Estimated by a model fitted to DFT

- Fd-3m LaNi2(110) on Fm-3m SrCl2(110): ML-predicted r2SCAN+rVV10 (remark: this method failed a lab check: work of separation) work of separation per unit area 0.87 J/m2